Machine-learning estimates, not calculations

compound & space group & system & theory & remark & result \\
\hline
rutile GeO2 & - & complex of a P_O substitution and an extra, interstitial Co atom & ML-estimated HSE06 & shallow levels aren't counted & transition level for +2/+1 relative to the VBM 1.58 eV \\
silicon & - & interstitial Cr [+2] & surrogate r2SCAN & - & migration energy 0.92 eV \\
zinc-blende AlAs & - & -1 state of interstitial Au atoms & ML-predicted HSE06 & - & migration barrier 0.91 eV \\
quartz (SiO2) & P3221 & nearest-neighbour pair of C occupying one Si site and a single Si interstitial & surrogate HSE06 & shallow levels aren't counted & transition level above valence band (-1/-2) 7.1 eV \\
ferroelectric orthorhombic HfO2 & - & C replacing an O atom next to a P_Hf substitution & ML-predicted HSE06 & shallow levels aren't counted & transition level for +3/-1 relative to the VBM 3.14 eV \\
hexagonal La2O3 & P-3m1 & Fe_i interstitial beside a fluorine interstitial & ML-HSE06 & shallow levels aren't counted & transition level below conduction band (-1/-3) 0.12 eV \\
β-Ga2O3 & C2/m & nearest-neighbor pair of a Fe atom at an interstitial site and P substituting for O & ML-predicted HSE06 & - & fixed-charge binding energy (q = -1) 0.39 eV \\
rock-salt MgO & - & Ca on Mg's site next to I on O's site & estimated HSE06 & - & binding energy for Ca_Mg(0) + I_O(+2) → Ca_Mg–I_O(+2) 0.24 eV \\
3C-SiC & - & S_Si bound to a nearest-neighbour Si vacancy in charge state -2 & ML-predicted r2SCAN & - & migration barrier 4.33 eV \\
monoclinic ZrO2 & - & single N interstitial and F occupying one O site on neighbouring sites & estimated HSE06 & shallow levels aren't counted & location of ε(0/-1) above the valence band edge 3.23 eV \\
wurtzite ZnO & P63mc & 1NN complex of the Te_O substitutional defect with the Fe-on-Zn substitution & ML-HSE06 & - & binding energy of the pair in charge state +1 0.43 eV \\
hexagonal BN & - & first-neighbour pair formed by one Cr atom in an interstitial position and a single N vacancy & ML-estimated HSE06 & - & binding energy (attraction positive) for v_N(0) + Cr_i(+1) → v_N–Cr_i(+1) 3.34 eV \\